Surrogate-model predictions for real and hypothetical materials (not simulated directly)

| Formula | Symmetry | Case | Functional | Remark | Result |
|---|---|---|---|---|---|
| amorphous Ca₀.₇Zr₀.₃O₀.₇₉N₀.₃₄/4H-SiC interface | - | - | ML-r2SCAN with hybrid band edges | a learned potential made the glass; this method failed a lab check | electron barrier -0.49 eV |
| Mg1 O2 Sr1 (212) | Pnma | - | ML-r²SCAN | - | surface energy 1.19 J/m² |
| Ge1 Mg3 N3 | R-3 | - | ML-r²SCAN | - | mean lattice thermal conductivity with one isotope of each element at 300 K by the Boltzmann equation in r2SCAN 6.7 W/(m K) |
| Bi3 O6 Sc1 (010) | Cmc2₁ | from the bulk band edges | ML-HSE06 | - | ionization energy 6.47 eV |
| Gd3 Ge4 O14 Pr1 | R-3m | - | ML-r2SCAN, with HSE06's ε∞ | - | static dielectric constant 19.4 |
| Ca(001) on top of BaWO₄(001) | - | - | ML-r2SCAN+rVV10 | this method failed a lab check | work of separation 0.81 J/m² |
| Hf₂Ga₃/Ga₂AsP(110) stack | - | - | ML-r²SCAN | - | interface energy 0.84 J/m² |
| Au2 In1 Tm1 | Fm-3m | - | ML-r²SCAN | - | shear modulus 25.0 GPa |
| Ca4 N2 Se1 | Cmcm | - | ML-DD-RSH-CAM | - | estimated band gap 2.24 eV |
| Ba3 Bi1 Ca1 Fe3 O10 | F-43m | - | ML-r2SCAN+U+rVV10 | - | estimated band gap 2.42 eV |
| Zr₂Pd/In₂AsP(110) stack | - | - | ML-r²SCAN | - | interface energy -0.67 J/m² |
| MgCa2Ag2Sn2 | R-3m | - | ML-r²SCAN | - | bulk modulus 48.3 GPa |
| a-Ga₁₆.₆Ta₁₀.₉Zn₁₀.₂O₆₂.₃ | - | - | ML-r2SCAN+rVV10 | a learned potential made the glass | density 6.29 g/cm³ |
| ZnCa4O5 | P212121 | - | ML-r2SCAN+U | - | shear modulus 69 GPa |
| F6 Sn1 Sr1 (100) | Fm-3m | from the bulk band edges | ML-HSE06 | - | ionization energy 11.43 eV |
| Cu1 In1 O2 | P6₃/mmc | - | ML-r²SCAN | - | hole mass 2.66 m_e |